Machine-learning estimates, not calculations

According to estimated HSE06, a magnesium atom occupying a hafnium site next to an O_i interstitial in polar orthorhombic HfO2 (remark: shallow levels aren't counted) has a transition level above valence band (+1/0) of 0.95 eV.